Machine-learning estimates, not calculations

Crystal, Case, Theory, Remark, Result
monoclinic HfO2, substitutional Mn impurity at the Hf site paired with a substitutional In impurity at the Hf site (Mn_Hf–In_Hf), ML-HSE06, shallow levels aren't counted, E(3-/4-) - E_VBM 5.31 eV
4H-SiC, "vacancy-assisted diffusion of substitutional Cl on C sites, 2- charge state", ML-predicted HSE06, -, migration barrier 3.86 eV